Estimated by a model fitted to DFT

## BaSe(100) (Fm-3m)/NdOCl(001) (P4/nmm)
surrogate r2SCAN+rVV10 results
W_sep: 0.3 J/m^2